# Estimates from a network trained on simulations for materials that may not exist (not simulated directly)

Formula  Space group  Case  Method  Remark  Result
TaTiCu16  No. 87  -  ML-r2SCAN  probably metallic, and in good metals electrons carry most of the heat  minimum phonon thermal conductivity 1.04 W/(m·K)
Mg32CrV7O40  No. 83  -  ML-r2SCAN+U  -  second-order elastic constant C13 103 GPa
CdMn2SnS6  No. 146  -  ML-HSE06  -  predicted SOC-corrected band gap 0.49 eV
Nb2Pd3Au2  No. 2  -  ML-r2SCAN  -  predicted SOC-corrected band gap 0.00 eV
BaMgOSe  No. 186  at T = 300 K  ML-r2SCAN  -  median free path ℓ of the phonons that carry heat 19.9 nm
Ba2La6InCo12Ni17  No. 8  -  ML-r2SCAN  -  largest sphere-integrated spin magnetisation 1.93 μB
ZrTi2Rh  No. 71  -  ML-r2SCAN  -  Young modulus 159 GPa
Ca3Ti4SiN7  No. 6  -  ML-r2SCAN  -  ε2 at 0.75 eV excluding the intraband (Drude) term 11.9
PrWN3  P21  -  ML-r2SCAN  -  ZPE 69.2 meV/atom
P63/mmc Lu(0001) grown on Fm-3m Al(111), coincidence cell 2  -  -  ML-r2SCAN+rVV10  -  contact potential Vc -0.51 eV
copper(II) diselenite  No. 15  -  ML-r2SCAN+rVV10  -  largest phonon DOS gap 80 1/cm
Sr2Sc3Zn4Bi  No. 115  -  ML-r2SCAN  -  product of electrical resistivity ρ and carrier mean free path λ 28.7 ×10⁻¹⁶ Ω m²